# Values estimated by a neural network for real and hypothetical materials (not calculations)

Calculations on F-43m GaAs(110) on P63/mmc MgMoN2(10-12) with ML-r2SCAN+rVV10 yield a d_min (film–substrate) of 2.0 angstrom.